Estimates, from a fitted model

Columns: ML-estimated formation enthalpy [eV/atom]; ML-estimated Debye temperature [K]; ML-estimated mean atomic volume [Å³]; ML-estimated highest phonon frequency [cm^-1]; ML-estimated shear modulus μ [GPa]
monoclinic TmV5O14 (space group C2/c) = -2.59, 397, 13.58, 1000, 30.9
Ca3SiH9Cl = -0.67, 484, 11.54, 2000, 27.0
K2AgBrO3 = -0.90, 214, 20.3, 630, 11.3
BeSb = -0.03, 361, 19.03, 450, 53
Sr5BaS6 = -2.44, 303, 28.1, 240, 32.7
CuRu = 0.17, 392, 12.82, 240, 85
NiAsO5H3 = -1.26, 446, 9.66, 2700, 33.1
Re0.9Os0.1 = -0.08, 412, 14.59, 170, 192